1. interface between Bi and amorphous SiO2: ML-r²SCAN (remark: a learned potential made the glass) unrelaxed work of separation 0.0 J/m²
2. Al0.875Ga0.125As0.5625P0.4375/InGaSb (In content 6.25%) heterojunction (substrate: GaAs(001)): ML-HSE06 with spin–orbit coupling (remark: this method failed a lab check) electron barrier from the first layer into the second 0.2 eV
3. GaRa3N3 [Cmcm]: ML-r²SCAN bulk modulus 49 GPa
4. K2C(H2V2O7)2·2H2O [P-1], (001) surface, from the bulk band edges: ML-HSE06 ionization energy 7.5 eV
5. CoBa2F6 (101) surface [P42/mnm]: ML-r2SCAN+U ionization energy 5.3 eV
6. NiHo2O4 [P-31m]: ML-HSE06, on the structure from r2SCAN+U electronic permittivity 4.1
7. interface between crystalline Ta3Zr and amorphous ZrO2, with 7 interfacial O atoms per nm²: ML-r²SCAN (remark: a learned potential made the glass) unrelaxed work of separation 2.8 J/m²
8. Al5CuSe8 [C2]: ML-HSE06 electronic permittivity 5.7
9. interface between Lu3Pt and amorphous ZrO2: ML-r²SCAN (remark: a learned potential made the glass; this method failed a lab check) effective work function 3.6 eV
10. Cs2Zn2BeTe4 [Ibam], interstitial Te: ML-HSE06 (remark: further charges may be stable) transition level above valence band (+1/0) 0.3 eV
11. SrGe2ZnTe [I-4m2], interchange of one Te atom and one Zn atom, charge: 0: ML-r²SCAN energy to exchange two nearby atoms 2.8 eV
12. amorphous SnHfInGaOx (Sn:Hf:In:Ga = 59:30:7:4): ML-r2SCAN+rVV10 (remark: a learned potential made the glass) Young's modulus 133 GPa
13. PdCu3Zr6Pu18N4 [P-1]: ML-r2SCAN, quasi-harmonic to first order mean linear thermal expansion at 300 K by r2SCAN 11 10⁻⁶/K
14. Hf5Si3 on ZnO(10-10): ML-r²SCAN interface energy -1.7 J/m²
15. CaMnBeP2 [P-3m1]: ML-HSE06 with spin-orbit coupling where it matters, averaged at 300 K, over all directions mean hole mass in HSE06 0.6 mₑ
16. TiZr6Mg2Hf3N12 [R3m]: ML-r²SCAN bulk modulus 243 GPa